Surrogate-model predictions

At the ML-predicted DFT-HSE06 level, the Si_Ga-V_N associate in hexagonal GaN (remark: shallow levels aren't counted) shows a transition level above valence band (+2/+1) of 2.43 eV.
At the ML-DFT-HSE06 level, the Fe_Hf-Sr_Hf associate in monoclinic HfO₂ (remark: shallow levels aren't counted) shows a transition level above valence band (0/-1) of 1 eV.
According to ML-predicted DFT-HSE06, Cu on Si's site next to Zr on Si's site in alpha-quartz SiO2 (P3221) (remark: shallow levels aren't counted) has a transition level above valence band (+1/0) of 0.26 eV.
According to estimated DFT-HSE06, the Se_Si-Feᵢ associate in c-Si (remark: shallow levels aren't counted) has a transition level above valence band (+2/+1) of 0.47 eV.
At the ML-predicted DFT-HSE06 level, the Te_As-Clᵢ associate in zinc-blende GaAs (F4̄3m, #216) (remark: shallow levels aren't counted) shows a transition level above valence band (+2/0) of 0.35 eV.
At the estimated DFT-HSE06 level, the Be_W-V_Se associate in 2H-WSe₂ (remark: shallow levels aren't counted) shows a transition level above valence band (-1/-2) of 1.06 eV.
At the ML-DFT-HSE06 level, Ti on C's site next to interstitial N in C (Fd-3m) (remark: shallow levels aren't counted) shows a transition level above valence band (+1/0) of 1.72 eV.
According to surrogate DFT-HSE06, Al on N's site next to C on Al's site in wurtzite AlN (P63mc) (remark: shallow levels aren't counted) has a transition level above valence band (0/-1) of 3.53 eV.